## BiOCl monolayer in contact with Os(101̄0)
ML-r2SCAN+rVV10 with HSE06 band edges results
remark: this method failed a lab check
electron barrier height: -0.22 eV

## WSSe monolayer (S side down) in contact with Al(100)
ML-r2SCAN+rVV10 with HSE06 band edges results
remark: this method failed a lab check
electron barrier height: 0.51 eV

## ZrS₂ monolayer in contact with HfTe₂
ML-r2SCAN+rVV10 with HSE06 band edges results
remark: this method failed a lab check
electron barrier height: 0.26 eV

## BiOCl monolayer in contact with Sb(0001)
ML-r2SCAN+rVV10 with HSE06 band edges results
remark: this method failed a lab check
electron barrier height: -0.04 eV

## phosphorene monolayer in contact with Ni(100)
ML-r2SCAN+rVV10 with HSE06 band edges results
remark: this method failed a lab check
electron barrier height: 0.52 eV

## SnSe₂ monolayer in contact with TiN(100)
ML-r2SCAN+rVV10 with HSE06 band edges results
remark: this method failed a lab check
electron barrier height: 0.01 eV

## MoSSe monolayer (Se side down) in contact with Ru(101̄1)
ML-r2SCAN+rVV10 with HSE06 band edges results
remark: this method failed a lab check
electron barrier height: 0.98 eV

## PtS₂ monolayer in contact with Co(0001)
ML-r2SCAN+rVV10 with HSE06 band edges results
remark: this method failed a lab check
electron barrier height: 1.18 eV